Rough figures, taken from calculations and perturbed at random.

Within approximate DFT (r2SCAN), the lowest energy found at a separation of 4.49 Å relative to the nearest-neighbor pair (charge state -1) for the ($\mathrm{Li_{Ga}}$–$\mathrm{F_{O}}$) defect complex in β-Ga$_2$O$_3$ comes to about 1.1 eV.
Q: What is the approximate r2SCAN with HSE06 band edges p-type Schottky barrier for an IrGa/BP(001) Schottky contact (remark: this method failed its lab check)? A: about 0.29 eV.
In the approximate DFT (r2SCAN) description of C on O's site next to a vacancy of O in HfZrO4 (Pc, an ordered alloy), the (+3/+2) CTL above the VBM is about 2.25 eV.
For reference, the approximate hybrid DFT (HSE06) metastable (+2/+1) CTL below the CBM for the ($\mathrm{N_{O}}$–$\mathrm{Al_{Hf}}$) defect complex in ordered Hf$_{0.5}$Zr$_{0.5}$O$_2$ (Pc, #7, alloy in an ordered configuration) is about 4.12 eV.
Evaluating the energy change on moving the impurity from bulk silicon to the interface for the Si-on-Si$_{0.75}$Ge$_{0.25}$(001) heterojunction with Sb incorporated on an interfacial Ge or Si lattice site (2D concentration of 1.66×10¹⁴ atoms per cm²) (remark: the alloy is an ordered stand-in) with approximate DFT (r2SCAN) gives 0.01 eV.
For a system consisting of Zn on Si's site next to a vacancy of Si in diamond cubic Si (Fd-3m), the approximate hybrid DFT (HSE06) binding energy for neutral pair from neutral constituents (positive means attraction) is about 2.27 eV.
According to approximate hybrid DFT (HSE06), the binding energy for neutral pair from neutral constituents (positive means attraction) for the ($\mathrm{F_{O}}$–$\mathrm{F_{O}}$) defect complex in theta-Al$_2$O$_3$ equals 1.20 eV.
Property: binding energy for ($\mathrm{V_{La}}$-$\mathrm{V_{O}}$)$^{-1}$ from $\mathrm{V_{La}}^{-3}$ + $\mathrm{V_{O}}^{+2}$ (positive means attraction); system: the ($\mathrm{V_{O}}$–$\mathrm{V_{La}}$) defect complex in A-type La$_2$O$_3$; approximate hybrid DFT (HSE06) value: about 1.48 eV.
Checked the approximate hybrid DFT (HSE06) binding energy for n-type limit, E$_F$ = E$_c$ (positive means attraction) for La on Hf's site next to La on Hf's site in HfO2 (Pca21) and got about -0.1 eV.
What does approximate r2SCAN+rVV10 with HSE06 band edges give for the valence band offset ΔE$_v$ (positive if lower in the substrate) of P63/mmc MnTe(0001) on R3c Ag3AsSe3(11-20)? about -0.06 eV.
The approximate DFT (r2SCAN) intergranular segregation free energy for a solid solution of nitrogen in gold at a temperature of 650 K is -0.32 eV.
